# Machine-learning estimates for materials that may not exist

ML-r2SCAN meta-GGA predicts that a CeAg2TeO6(01-12) slab [#148] has a valence band maximum below the vacuum level of 5.9 eV.

ML-r2SCAN on a learned potential's paths predicts that vacancy-mediated Ba self-diffusion in BaCrO4 [#14] (ion charge: 2, path: the easiest) has an activation energy for migration of 1.6 eV.

ML-r2SCAN meta-GGA gives a stack with a mixed oxide of aluminum (75%) and bismuth (25%) between amorphous SiO2 and amorphous HfO2 (remark: a learned potential made the glass; this method failed a lab check; the HfO2 is largely crystalline) a threshold voltage shift of -0.13 V.

ML-r2SCAN meta-GGA gives the W3Be/HfSiO4 interface (remark: a learned potential made the glass; this method failed a lab check) an EWF of 4.2 eV.

ML-r2SCAN meta-GGA gives In–Te–S glass (43 at.% In, 48 at.% Te and 9 at.% S) (remark: a learned potential made the glass) a DC dielectric constant of 20.

ML-DFT (PBEsol) gives NaBa2Ta3O9 [P-3m1] a formation energy from the elements of -2.9 eV per atom.

ML-r2SCAN meta-GGA gives a La16Ni7P8Pd(100) slab [#11] an E_surf of 0.8 J/m2.

ML-r2SCAN meta-GGA gives Ca2Ni3Si2 [Pmma] a resistivity ρ at 300 K of 33 μΩ·cm.